A fitted model's guesses for possibly hypothetical materials (not simulated directly):

At the ML-DFT-r2SCAN level, tetragonal Sr3Sc2O6 in I4/mmm (at 300 K) shows a κL (isotopically pure) of 3.8 W/mK.
At the ML-DFT-r2SCAN level, triclinic Mg15Nb10S16O24 in P1 (at 300 K) shows a κL (isotopically pure) of 5.6 W/mK.
At the ML-DFT-r2SCAN level, orthorhombic Ba2SnS3Cl2 in Pnma (at 300 K) shows a κL (isotopically pure) of 1.10 W/mK.
According to ML-r²SCAN+rVV10, Cu16MgHg7Ge8S32 in Cm has a κL (avg., isotopically pure, 300 K, r2SCAN-BTE) of 1.13 W/mK.
At the ML-DFT-r2SCAN level, Cu4SiP8 in I41/a (at 300 K) shows a κL (isotopically pure) of 1.27 W/mK.
At the ML-DFT-r2SCAN level, rhombohedral Al5O3F9 in R-3c (temperature: 300) shows a κL (avg., isotopically pure, 300 K, r2SCAN-BTE) of 13.5 W/mK.
At the ML-DFT-r2SCAN level, SrB6O4N4 in C2/c (temperature: 300) shows a κL (avg., isotopically pure, 300 K, r2SCAN-BTE) of 9.9 W/mK.
At the ML-r²SCAN+rVV10 level, monoclinic KAuPSeS2 in C2/m (at 300 K) shows a κL (isotopically pure) of 0.61 W/mK.